crystal & symmetry & theory & remark & result \\
\hline
Pt$_2$Te$_3$ in contact with 3C-SiC(001) & - & ML-r²SCAN & - & interface energy 1.16 J/m² \\
amorphous Si58Al24Zn18 oxide & - & ML-r²SCAN & a learned potential made the glass & static dielectric constant 5.77 \\
Ru$_2$Si in contact with Ge(001) & - & ML-r2SCAN with HSE06 band edges & this method failed a lab check & electron barrier 0.62 eV \\
ZrNiAl5 & P4/mmm & ML-r²SCAN & - & shear modulus 74 GPa \\